# Neural-network predictions for known or invented materials

Compound, Symmetry, Case, Functional, Remark, Result
CaRh3Sn2, P6mm, -, ML-r²SCAN, -, unscreened plasma frequency 4.8 eV
cubic LiBr(110) on top of tetragonal RbAlF4(001), -, -, ML-r2SCAN+rVV10 with HSE06 band edges, -, valence band offset Ev(film) − Ev(substrate) 0.6 eV
trigonal MgI2(0001) on an ε-GaSe(0001) substrate, -, -, ML-r2SCAN+rVV10, this method failed a lab check, work per unit area to separate the interface into two free surfaces 0.2 J m⁻²
RbSc3O6, P-31m, -, ML-r²SCAN, -, E_form -3.1 eV per atom
"LaSc0.5In0.5O3/Sr0.5Ca0.5Hf0.25Sn0.75O3 interface, pseudomorphic on BiScO3(001)", -, -, an ML model of a dielectric-dependent hybrid + SOC, this method failed a lab check, valence band offset Ev(first layer) − Ev(second layer) 0.7 eV
cubic LiI(100) on top of cubic GaAs(110), -, -, ML-r2SCAN+rVV10 with HSE06 band edges, -, valence band offset Ev(film) − Ev(substrate) -1.5 eV
Ca8AlGa3Ge12Ir16, "Cmmm, orthorhombic", -, ML-r²SCAN, -, E_form -0.7 eV per atom
Cs4LaAgGeAu3, "P4mm, tetragonal", -, ML-r²SCAN, -, E_form -0.4 eV per atom
RuGa2, Pnnm, -, ML-r2SCAN+rVV10, -, static εr 52
intermetallic Sc5Au2Sn4, "Pbam, orthorhombic", "neutral missing Sc atom, at the Sc-rich extreme", ML-r²SCAN, -, formation energy E_f 1.7 eV
intermetallic Pd13In5, "C2/m, monoclinic", -, ML-r²SCAN, -, estimated bandgap 0.0 eV
amorphous Si0.41Mg0.24B0.18Ti0.17O1.67, -, -, ML-r²SCAN, a learned potential made the glass, static relative permittivity 7.2
potassium zinc gallium phosphide KZnGa3P4, "R3m, rhombohedral", -, ML-r2SCAN+rVV10, -, estimated bandgap 0.9 eV
Ti6Al9Te3Ir2, R-3, (21-34) surface, ML-RPBE, -, RPBE ΔE_ads(*O) -2.3 eV
Rb3HSe2O8, "C2/c, monoclinic", -, ML-r²SCAN, -, shear modulus of elasticity 12 GPa
PtCrGeO6, "C2, monoclinic", temperature: 300, ML-r²SCAN, -, "Tr(κL)/3 of the isotopically pure material at 300 K (BTE, r2SCAN functional) 21 W/(m K)"